Surrogate-model predictions

HfO2 in Pca21, nearest-neighbour configuration of the Si_Hf substitutional defect and Se at a site normally held by O by estimated HSE06 => binding energy (positive if they attract) (Se_O(0) + Si_Hf(-2) → Se_O–Si_Hf(-2)) 1.13 eV